1. amorphous Zn82In18 oxide: ML-r2SCAN+rVV10 (remark: a learned potential made the glass) mass density ρm 5.9 g/cm^3
2. Ca4Au3Ge (space group Pmm2), (001) face: ML-r²SCAN surface energy γ 0.6 J/m²
3. ZrTi2 (space group P6/mmm), (30-31) face: ML-LDA electron work function 3.7 eV
4. CaAlTeO6 (space group P-31c): ML-r²SCAN estimated Eg 0.0 eV
5. LaIn2 (space group I4_1/amd): ML-r²SCAN formation energy from the elements -0.7 eV atom⁻¹
6. melt-quenched amorphous Si20.2Mg9.4Ti7.9O56.2N6.2: ML-HSE06 (remark: a learned potential made the glass) estimated band gap including tail states 3.7 eV
7. LiMgP (space group F-43m), (211) face: ML-r2SCAN+rVV10 surface energy γ 1.1 J/m²
8. melt-quenched amorphous Mg54.5O27.3N18.2: ML-r2SCAN+rVV10 (remark: a learned potential made the glass) mass density ρm 2.8 g/cm^3
9. HfW7N12 (space group P-31m), (2-1-11) face: ML-r²SCAN electron work function 4.8 eV
10. BaPb5S6 (space group C2/m): ML-r2SCAN+rVV10 formation energy from the elements -1.0 eV atom⁻¹
11. La2BCrO6 (space group P2_1/c): ML-r2SCAN+U hole effective mass 4 m₀
12. Nb2SnC (space group P63/mmc): ML-r²SCAN shear modulus G 82 GPa
13. melt-quenched amorphous Si25.9Al9.8La1.9O48.7N13.7: ML-HSE06 (remark: a learned potential made the glass) estimated band gap including tail states 4.7 eV
14. film of amorphous TaInO4 on SiGe3: ML-r2SCAN with hybrid band edges (remark: a learned potential made the glass; this method failed a lab check) barrier height for electrons going from SiGe3 to TaInO4 0.7 eV
15. melt-quenched amorphous Hf14.7Al12.2La10.5Zr4.6O27.8N30.1: ML-r2SCAN with HSE06's shift (remark: a learned potential made the glass; this method failed a lab check) estimated Eg (Tauc) 3.4 eV
16. In(101)/GeO2(110) (rutile type): ML-r2SCAN+rVV10 with HSE06 band edges electron barrier height 0.4 eV